Machine-learning estimates:

Compound; Symmetry; Case; Theory; Remark; Result
Ta in the W matrix (T = 550 K); -; -; ML-DFT (r2SCAN); -; ΔG_seg at grain boundaries -0.22 eV
Sb3Zn5; P2/m, #10; -; ML-DFT (r2SCAN); -; bulk elastic modulus 50.8 GPa
amorphous As13Ge41Sb30Se16; -; -; an ML model of a learned potential; -; ρ 5.26 g/cm^3
aluminum antimonide (AlSb); I4/mmm, #139; (001) surface; ML-DFT (r2SCAN); -; E_surf 0.20 J m⁻²
Na4WO5; P-1, #2; V_{W} center; ML-hybrid DFT (HSE06); further charges may be stable; ε(+/0) − E_v 1.63 eV
Zr3Tc–a-ZrO2 interface; -; -; ML-DFT (r2SCAN); "a learned potential made the glass; this method failed a lab check"; effective work function (EWF) 3.71 eV
cobalt monocarbide (CoC); P-62m, #189; -; ML-r²SCAN, quasi-harmonic to first order; -; r²SCAN orientation-averaged coefficient of linear thermal expansion at room temperature 7.2 ppm/°C
Gd2Pt3Ge5; Cmc2_1, #36; -; ML-DFT (r2SCAN); -; E_f -0.82 eV atom⁻¹